Estimates, from a fitted model

For each compound: ML-estimated volume per atom [Å^3]; ML-estimated bulk modulus K [GPa]; ML-estimated Debye temperature θ_D [K]; ML-estimated thermal conductivity λ [W/(m K)]
Ge₀.₉Mn₀.₁S | 21 38 270 1.43
Bi₂CdSe₄ | 28 46 170 0.78
H₁₂Au₀.₉Cu₀.₁C₄N | 9.3 11 240 1.98
GdAlTiO5 | 11.7 150 550 3.14
LaB₆₆ | 7.8 210 1200 67
MoK₂S₂O₆ (P2₁/c) | 17.2 24 260 1.54
Er₂CdTe₄ | 33 45 160 1.25
I2O7 (C2/c) | 14.4 29 270 5.6
Ge₂NCl₅ (P2₁/c) | 28 10 160 1.44
CuSrAsOTe₂ | 24 39 190 0.94
GaLiK₂F₆ | 12.7 49 410 3.12
AuCsS₅ | 27 15 150 0.91
Br₄K₂O₁₂Pd | 16.5 18 210 1.30
Tl₂Sb₂P₇HO₂₄ | 13.9 39 350 2.06
Zn3.2Ni0.8Si2H2O9 | 11.4 100 440 3.55
MgFeH4O2F5 (Imma) | 10.1 51 460 3.13
ZnKH₂Se₂ClO₆ | 14.8 27 270 1.09
Ru₄Ba₇I₂O₁₅ | 18.5 72 260 1.75
TiH7C6Cl4N | 14.1 10 220 2.16
RbLaSiSe₄ | 30 22 180 0.84
Sc2Co21B6 | 10.3 220 460 8.6
Sr₂SiMoO₆ | 11.8 170 520 3.87
Cs₂Ge₄O₉ | 15.5 73 360 2.62
Mo₃Li₃P₃Sb₁₇ | 24 58 240 2.94